ML estimates for possibly hypothetical materials (not first-principles results).

ScAs/ZnS(110) stack by ML-r2SCAN → interface energy -0.2 J/m²
BaGaMgPt<sub>2</sub> [I-4m2] by ML-r2SCAN → estimated E<sub>gap</sub> 0.0 eV